Estimated by a model fitted to DFT

According to estimated r2SCAN+rVV10, fcc Co(100)/orthorhombic ZnSb(010) (remark: this method failed a lab check: work of separation) has an ideal work of separation of 2.29 J/m².